Q: What does ML-r²SCAN shifted to the HSE06 gap give for Na3Al(PO4)2 (P-1)?
A: The direct absorption onset at α = 10 μm⁻¹ is 8.7 eV.

Q: What does ML-r²SCAN shifted to the HSE06 gap give for ScAg<sub>4</sub>I<sub>7</sub> (Pnma)?
A: The direct absorption onset at α = 10 μm⁻¹ is 3.3 eV.

Task: estimate the ML-r²SCAN shifted to the HSE06 gap result for LiK<sub>2</sub>BAs<sub>2</sub>O<sub>8</sub> (P2<sub>1</sub>/c).
Answer: direct absorption onset at α = 10 μm⁻¹ 7.2 eV

Q: What does ML-r²SCAN+rVV10 shifted to the HSE06 gap give for Ge<sub>6</sub>H<sub>9</sub>ClN<sub>2</sub>O<sub>6</sub>S (P2<sub>1</sub>)?
A: The direct absorption onset at α = 10 μm⁻¹ is 5.0 eV.

Task: estimate the ML-r²SCAN shifted to the HSE06 gap result for PdTa<sub>2</sub>Ba<sub>3</sub>CO<sub>11</sub> (Pnna).
Answer: direct absorption onset at α = 10 μm⁻¹ 4.1 eV

Q: What does ML-r²SCAN shifted to the HSE06 gap give for LiCBO<sub>4</sub> (I-4)?
A: The direct absorption onset at α = 10 μm⁻¹ is 9.7 eV.

Q: What does ML-r²SCAN+rVV10 shifted to the HSE06 gap give for Hg<sub>2</sub>Sn<sub>2</sub>Tl<sub>4</sub>UCsSe<sub>11</sub> (I-42m)?
A: The direct absorption onset at α = 10 μm⁻¹ is 2.4 eV.

Task: estimate the ML-r²SCAN shifted to the HSE06 gap result for Y<sub>6</sub>Ba<sub>7</sub>SeF<sub>30</sub> (R-3).
Answer: direct absorption onset at α = 10 μm⁻¹ 6.7 eV

Q: What does ML-r²SCAN+rVV10 shifted to the HSE06 gap give for C12H16Rh6Zn (Fddd)?
A: The direct absorption onset at α = 10 μm⁻¹ is 1.8 eV.

Q: What does ML-r²SCAN+rVV10 shifted to the HSE06 gap give for NbCs<sub>2</sub>OBr<sub>5</sub> (I4mm)?
A: The direct absorption onset at α = 10 μm⁻¹ is 3.3 eV.

Q: What does ML-r²SCAN shifted to the HSE06 gap give for Mg<sub>2</sub>GeGaF<sub>8</sub> (Cmmm)?
A: The direct absorption onset at α = 10 μm⁻¹ is 3.6 eV.

Q: What does ML-r²SCAN+U shifted to the HSE06 gap give for Rb2KNi2F7 (I4/mmm)?
A: The direct absorption onset at α = 10 μm⁻¹ is 7.0 eV.